| formula | space group | case | theory | percent of heat-carrying phonon scattering due to four-phonon processes |
|---|---|---|---|---|
| Cs2NbTeIrO3 | P3m1 | at 300 K | ML-r2SCAN | 13.3 |
| CaCN2 | Pnma | at 300 K | ML-r2SCAN | 27.0 |
| Sr2ScInS5 | Cmc21 | at 300 K | ML-r2SCAN+rVV10 | 9.5 |
| GdLuTeO6 | P-31c | at 300 K | ML-r2SCAN | 4.16 |
| AgTiO2F | I4/mcm | at 300 K | ML-r2SCAN | 16.6 |
| M-NdTaO4 | - | at 300 K | ML-r2SCAN | 6.9 |
| Cs3Mo2Br9 | Ima2 | at 300 K | ML-r2SCAN+U+rVV10 | 16.0 |
| Bi2Sb2Te3S3 | P1 | at 300 K | ML-r2SCAN+rVV10 | 9.6 |
| K3CoSiO5 | Cc | at 300 K | ML-r2SCAN+U | 21.5 |
| Zn2Ge2PbS4O4 | P212121 | at 300 K | ML-r2SCAN | 17.3 |
| Al2InAsSe3 | Amm2 | at 300 K | ML-r2SCAN+rVV10 | 16.4 |
| AlVO4 | I41md | at 300 K | ML-r2SCAN | 10.3 |